Within ML-r2SCAN with HSE06 band edges, Nd on Sn's site in MgSnSi3O9 (P-6c2) (remark: further charges may be stable; 4f levels left out) is found to have a trap level E_t − E_v (0/-1) of 1.59 eV.

β-Al0.5In0.5GaO3/β-Al1.25In0.5Ga0.25O3, strained to β-AlGaO3 (−201) was studied in an ML model of a dielectric-dependent hybrid with spin–orbit coupling (remark: this method failed a lab check), where its hole barrier from β-Al0.5In0.5GaO3 into β-Al1.25In0.5Ga0.25O3 equals 0.32 eV.

Within ML-r2SCAN+rVV10, CdInKSe3 (13-3) (Cc, monoclinic) is found to have an ionization potential of 5.30 eV.

a-Ge45Te45Si6Ga4 was studied in ML-r2SCAN+rVV10 (remark: a learned potential made the glass), where its energy of formation ΔE_f equals 0.05 eV/atom.

the AlN(10-10)/LaS interface was studied in ML-r2SCAN with HSE06 band edges (remark: this method failed a lab check), where its barrier height Φ_Bn equals 2.06 eV.

Within ML-r2SCAN meta-GGA, C3NbSc2SiTi (R3m, rhombohedral) is found to have a rigidity modulus of 122 GPa.

Within ML-r2SCAN+U+rVV10 and HSE06, Cl6Cs2W (Fm-3m, cubic) is found to have an electronic dielectric constant of 3.05.

Mg6PdGa5 (Cmmm) was studied in ML-r2SCAN meta-GGA, where its bulk elastic modulus equals 61 GPa.